Machine-learning estimates for known or invented materials (not first-principles results).

Calculations on Sb(0001) on KBr(001) (rock salt structure) with ML-r2SCAN+rVV10 (remark: this method failed a lab check) yield an interfacial cleavage energy of 0.2 J m⁻². With ML-r²SCAN, we obtain for MgHg2Se3 (Cc) (remark: without LO-TO splitting) a top zone-centre optical mode of 286 cm-1. Calculations on a crystalline IrW electrode on a-ZrO<sub>2</sub> with ML-r²SCAN (remark: a learned potential made the glass; this method failed a lab check) yield a Φ<sub>m</sub>,eff of 4.4 eV. With ML-HSE06, we obtain for the (001) surface of Tl4FeO4 (P-1) (from the bulk band edges) a VBM depth below vacuum of 4.7 eV. With ML-r²SCAN, we obtain for Ti<sub>4</sub>Ir<sub>2</sub>Pd<sub>3</sub> (P-3m1, trigonal) an ω<sub>p</sub> of 2.9 eV. With ML-r²SCAN, we obtain for FeLaTiO<sub>5</sub> (Cmc2<sub>1</sub>, orthorhombic) a modulus of elasticity in shear of 71 GPa. Calculations on the (20-1) La<sub>2</sub>RhSn<sub>2</sub> surface (C2/m, monoclinic) with an ML model of the study of adsorption in HSE06+D4 (starting from r2SCAN's structures) yield a ΔE_H* (HSE06+D4) of -0.5 eV. With ML-r2SCAN+rVV10, we obtain for the (001) CaYSi<sub>2</sub> surface (Pmmn, orthorhombic) a work function φ of 2.2 eV. With ML-r2SCAN with HSE06's shift, we obtain for amorphous Nb71Ta17N12 oxide (remark: a learned potential made the glass; this method failed a lab check) an estimated band gap energy by the Tauc method of 4.1 eV. With ML-HSE06 with spin–orbit coupling, we obtain for the In<sub>x</sub>Al<sub>1−x</sub>Sb (x = 0.375)/In<sub>0.3125</sub>Al<sub>0.6875</sub>As<sub>0.125</sub>Sb<sub>0.875</sub> interface grown on GaSb(001) (remark: this method failed a lab check) a conduction band offset of the second layer with respect to the first layer of 0.0 eV. Calculations on Sr2MnSn2O7 (P-421m) with ML-r2SCAN+U yield an effective mass of electrons of 0.4 m_e. Calculations on RbNaRh5Sb6 (R3m) with ML-HSE06 yield an estimated energy gap of 0.0 eV.